Estimated by a model fitted to DFT

| crystal | method | remark | work of separation [J/m²] |
|---|---|---|---|
| I4₁md NbP(101)/R3̄m YOF(011̄2) | estimated r²SCAN+rVV10 | this method failed a lab check: work of separation | 0.92 |
| C2/c Nb₂O₅(100)/P3₁21 GeO₂(101̄0) | estimated r²SCAN+rVV10 | - | 2.69 |
| Pm-3m NdHg(100) on Fm-3m ThN(110) | estimated r²SCAN+rVV10 | - | 2.47 |
| P6/mmm LaZn₅(0001)/P6₃/mmc Tc(0001) | estimated r²SCAN+rVV10 | - | 3.85 |
| Pm3̄m NdHg(100)/Fm3̄m Li₂Te(111) | estimated r²SCAN+rVV10 | this method failed a lab check: work of separation | 0.9 |
| Y(0001) on Ta-ended TaN(0001) (ε-TaN structure) | estimated r²SCAN+rVV10 | this method has passed no lab check, and failed one on pairs that react | 4.13 |
| C2/c LuNbO4(22-1) on P-3m1 Ho2O2Se(0001) | estimated r²SCAN+rVV10 | - | 1.66 |
| Im3̄m W(100)/I4/mmm In(001) | estimated r²SCAN+rVV10 | - | 3.58 |
| Pm3̄m Ni₃Ge(111)/P6₃/mmc NiSb(0001) | estimated r²SCAN+rVV10 | - | 3.45 |
| P2₁/m TaSe₃(001)/Pbcn Rh₂S₃(010) | estimated r²SCAN+rVV10 | this method failed a lab check: work of separation | 0.56 |
| I4/mmm Mn₂Au(110)/P3̄m1 PtTe₂(0001) | estimated r²SCAN+rVV10 | - | 1.16 |
| Cmcm ZrSi(001)/Cmcm HfSi₂(021) | estimated r²SCAN+rVV10 | - | 2.62 |